Compound & Symmetry & System & Theory & Remark & Result \\
\hline
Ag₃AsO₄ & Pmn2₁ & Ag–As antisite pair, charge: 0 & ML-r²SCAN & - & formation energy of a close antisite pair 4.62 eV \\
Ca₃In(BO₃)₃ & R3̄ & - & ML-r²SCAN & - & static relative permittivity 10.8 \\
GeP2S2O8F6 & C2/m & - & ML-rev-vdW-DF2 & - & enthalpy of formation -1.94 eV atom⁻¹ \\
Fm-3m RbCl(100) on C2/m As2Te3(001), fit 2 & - & - & ML-r²SCAN+rVV10 with HSE06 band edges & - & hole barrier from RbCl into As₂Te₃ -2.45 eV \\
InNiP & Pnma & - & ML-r²SCAN & without LO-TO splitting & highest-frequency Γ mode without LO–TO splitting 346 cm⁻¹ \\
Y₄GaSnN & Cmcm & - & ML-PBEsol & - & electron-phonon resistivity at 300 K 84 micro-ohm cm \\
Sr₂B₂O₅ & P1 & - & ML-r²SCAN+rVV10 & - & average electron effective mass 0.55 m_e \\
AuCu₃ on a GaN(0001) substrate & - & - & ML-r²SCAN with HSE06 band edges & this method failed a lab check & electron injection barrier 1.05 eV \\
ZrO₂ & P2₁/c & substitutional niobium on the zirconium site (Nb_Zr) & ML-HSE06 & further charges may be stable & ε(0/-1) − E_v 4.38 eV \\
GdAlO₃(101̄1) slab & R3̄c & from the bulk band edges & ML-HSE06 & - & ionization energy 7.54 eV \\
Na₄BeP₂ & R3̄m & - & ML-r²SCANh & - & high-frequency dielectric constant 4.49 \\
CuAl on a GaAs(110) substrate & - & - & ML-r²SCAN & - & interface energy per unit area 1.07 J/m² \\
HfGeO₄(001)/RuSe₂(100) & - & - & ML-r²SCAN+rVV10 with HSE06 band edges & - & hole barrier from HfGeO₄ into RuSe₂ -2.87 eV \\
Ra3Ge6O6(CN2)3N4 & P3 & - & ML-PBE0 & - & static relative permittivity 8.5 \\
ScAg₄ on an AlGaN₂(101̄0) substrate & - & - & ML-r²SCAN with HSE06 band edges & this method failed a lab check & electron injection barrier 1.49 eV \\
amorphous Zn₀.₄₃Sn₀.₃₃W₀.₂₄O₁.₈₁ & - & - & ML-r²SCAN & a learned potential made the glass & ε(0) 14.2 \\